According to ML-r²SCAN+U and HSE06, Ba$_3$NiThO$_6$ (R-3c, rhombohedral) has an ion-clamped dielectric constant of 3.97. At the ML-DFT (r2SCAN) level, RbZnPO$_4$ (P2$_1$, monoclinic) shows a r2SCAN-calculated ε$_{inf}$ of 2.50. At the ML-hybrid DFT (HSE06) level, LiYO$_2$ (Pnma, orthorhombic) shows an ion-clamped dielectric constant of 3.32. According to ML-hybrid DFT (HSE06), Mg$_4$TaV$_3$O$_{12}$ (Cm, monoclinic) has an ion-clamped dielectric constant of 4.28. At the ML-DFT (r2SCAN) level, Y$_6$MnGe$_2$S$_{14}$ (P3, trigonal) shows a r2SCAN-calculated ε$_{inf}$ of 6.86. According to ML-DFT (r2SCAN), LiAcN$_2$H$_2$ (Cm, monoclinic) has a r2SCAN-calculated ε$_{inf}$ of 4.73. At the ML-DFT (r2SCAN) level, CsAlUS$_2$(PS$_4$)$_2$ (I4, tetragonal) shows an ion-clamped dielectric constant of 4.42. According to ML-DFT (r2SCAN), BaZnSnSe$_4$ (Ama2, orthorhombic) has an ion-clamped dielectric constant of 5.74.